Task: estimate the ML model of the study of a defect (r2SCAN, against HSE06's band edges, with one trapped carrier's self-interaction removed) result for Te on S's site in MgS [Fm-3m] (remark: further charges may be stable).
Answer: ΔEf of the defect at midgap under optimal growth conditions for its formation 1.02 eV

Task: estimate the ML model of the study of a defect (r2SCAN, against HSE06's band edges) result for interstitial Ga in Ti7GeO16 [Immm] (remark: further charges may be stable).
Answer: ΔEf of the defect at midgap under optimal growth conditions for its formation -1.84 eV

Task: estimate the ML-r2SCAN with HSE06 band edges result for a Ta dopant on a Ti site in NiTi11O24 [C2/m] (at the allowed chemical potentials that minimize its formation energy) (remark: further charges may be stable).
Answer: defect formation enthalpy with the Fermi energy at midgap -0.46 eV

Q: What does ML-r2SCAN with HSE06 band edges give for antisite Sr on the As sublattice in SrSi12As9 [P21/c] (at the allowed chemical potentials that minimize its formation energy) (remark: further charges may be stable)?
A: The defect formation enthalpy with the Fermi energy at midgap is 2.98 eV.